Estimates for ideal, clean interfaces

According to estimated r²SCAN+rVV10, tetragonal strontium orthotitanate (001) with a cubic zinc telluride (100) overlayer has a separation work of 0.68 J m-2.

At the estimated r²SCAN+rVV10 level, Hf(0001) on BN(0001) (layered boron nitride structure) (remark: this method failed its lab check) shows an ideal work of separation (W_sep) of 0.43 J m-2.

At the estimated r²SCAN+rVV10 level, RuAl(110) on NiSi(210) (MnP structure) (remark: this method has passed no lab check, and failed one on pairs that react) shows an ideal work of separation (W_sep) of 3.74 J m-2.

According to estimated r²SCAN+rVV10, hexagonal rhenium(0001) with an orthorhombic Y₄C₅(100) overlayer has a separation work of 2.28 J m-2.

According to estimated r²SCAN+rVV10, L12-ordered CuAu₃(111) with an orthorhombic Zr₃AlN(001) overlayer has a separation work of 3.21 J m-2.

According to estimated r²SCAN+rVV10, tetragonal Nb₅Se₄(100) with an anti-ThCr2Si2-type Gd₂BiO₂(101) overlayer has a separation work of 0.7 J m-2.

According to estimated r²SCAN+rVV10, hexagonal hafnium(101̄0) with a hexagonal titanium diboride (0001) overlayer has a separation work of 7.45 J m-2.

According to estimated r²SCAN+rVV10, β-Ta₂N(112̄1̄) with a face-centered cubic thorium(100) overlayer has a separation work of 2.97 J m-2.

According to estimated r²SCAN+rVV10, La(111) on SrMoO4(001) (scheelite structure) (remark: this method failed a lab check: a work of adhesion's change between two substrates) has an ideal work of separation (W_sep) of 1.52 J m-2.

According to estimated r²SCAN+rVV10, Li(110) on BaO-ended BaTiO3(001) (cubic perovskite structure) (remark: this method failed a lab check: a work of adhesion's change between two substrates) has an ideal work of separation (W_sep) of 0.52 J m-2.

According to estimated r²SCAN+rVV10, tetragonal silver aluminum sulfide (103) with a trigonal Cs₂PtC₂(101̄0) overlayer has a separation work of 0.65 J m-2.

At the estimated r²SCAN+rVV10 level, orthorhombic copper diselenide (010) with a hexagonal Pt₂B(101̄0) overlayer shows a separation work of 1.19 J m-2.

According to estimated r²SCAN+rVV10, C2/m HgCdO2(100) on R-3m Bi2Se3(0001) has a separation work of 0.43 J m-2.

According to estimated r²SCAN+rVV10, R-3c Ni3C(01-12) on Cmcm CrB(021) has a separation work of 6.16 J m-2.

At the estimated r²SCAN+rVV10 level, rhombohedral NaScO₂(0001) with a tetragonal bismuth oxyselenide (103) overlayer shows a separation work of 0.54 J m-2.

According to estimated r²SCAN+rVV10, M-NdNbO₄(010) with a tetragonal VNi₃(101) overlayer (remark: this method failed a lab check: work of separation) has a separation work of 2.07 J m-2.

According to estimated r²SCAN+rVV10, cubic barium stannate (110) with a monoclinic indium tantalate (010) overlayer has a separation work of 1.28 J m-2.

According to estimated r²SCAN+rVV10, hexagonal PtSb(101̄0) with a face-centered cubic rhodium(100) overlayer has a separation work of 2.98 J m-2.

At the estimated r²SCAN+rVV10 level, cubic potassium hexachlorostannate (100) with a cubic TiRu(100) overlayer (remark: this method failed a lab check: work of separation) shows a separation work of 0.78 J m-2.

According to estimated r²SCAN+rVV10, P63/mmc NbSe2(0001) on P6/mmm YCu5(10-10) has a separation work of 2.18 J m-2.

At the estimated r²SCAN+rVV10 level, Tl(0001) on B-ended MgB2(10−14) (aluminium diboride structure) (remark: this method has passed no lab check, and failed one on pairs that react) shows an ideal work of separation (W_sep) of 1.13 J m-2.

At the estimated r²SCAN+rVV10 level, the N-terminated tantalum nitride (101̄2) (tungsten carbide structure)/titanium aluminide (101) interface (remark: this method has passed no lab check, and failed one on pairs that react) shows an ideal work of separation (W_sep) of 3.89 J m-2.

According to estimated r²SCAN+rVV10, Pnma Ni2Si(001) on P4/mmm PdHg(111) has a separation work of 3.23 J m-2.

At the estimated r²SCAN+rVV10 level, the nickel monosilicide (011) (MnP structure)/thallium(0001) interface (remark: this method has passed no lab check, and failed one on pairs that react) shows an ideal work of separation (W_sep) of 1.43 J m-2.